Within ML-r2SCAN, LaS<sub>2</sub>H<sub>2</sub>Br [No. 11] is found to have an estimated minimum direct band gap of 3.05 eV. Within ML-r2SCAN, Zn<sub>2</sub>Ni<sub>3</sub>GeRh<sub>6</sub> [No. 123] is found to have a spin polarisation at the Fermi level of -39 %.